crystalline PtW in contact with a-Al<sub>2</sub>O<sub>3</sub>, interfacial oxygen 2 nm⁻² by ML-DFT-r2SCAN (remark: a learned potential made the glass; this method failed a lab check) -> eWF 4.9 eV
Na (100)/AgBr (100) interface by ML-r²SCAN+rVV10 (remark: this method failed a lab check) -> work of separation (WoS) 0.9 J/m^2
GaSi<sub>3</sub> (space group P-4m2), silicon vacancy hopping, path: the easiest by ML-HSE06 on a learned potential's paths -> migration barrier E<sub>m</sub> 0.4 eV
La<sub>2</sub>Y<sub>4</sub>Bi<sub>6</sub>W<sub>3</sub>O<sub>16</sub> (space group P4/mmm) by ML-DFT-r2SCAN -> modulus of rigidity (G) 40 GPa
Mn<sub>2</sub>SbTe (space group P-6m2), (11-22) face by ML-r²SCAN+rVV10 -> surface energy σ 0.7 J/m^2
Ca<sub>2</sub>SrHf<sub>2</sub>O<sub>7</sub> (space group P4/nmm) by ML-DFT-r2SCAN -> ε<sub>∞</sub> 3.9
Sc<sub>2</sub>AgO<sub>3</sub> (space group Immm) by ML-DFT-PBEsol -> compression modulus 148 GPa
InGa<sub>6</sub>Fe<sub>5</sub>O<sub>18</sub> (space group P3) by ML-DFT-HSE06 -> estimated electronic band gap 3.6 eV
LiZr<sub>2</sub>N<sub>3</sub> (space group C2/c), (10-1) face by ML-DFT-r2SCAN -> ionization potential 4.4 eV
Zr<sub>4</sub>SnB<sub>2</sub>N<sub>2</sub> (space group Pmmn) by ML-DFT-r2SCAN -> estimated electronic band gap 0.0 eV
BaSrNH (space group P2<sub>1</sub>/c) by ML-r²SCAN+rVV10 -> compression modulus 39 GPa
PdAg2Se (space group Cmcm), (310) surface by ML-r²SCAN+rVV10 -> work function Φ 4.6 eV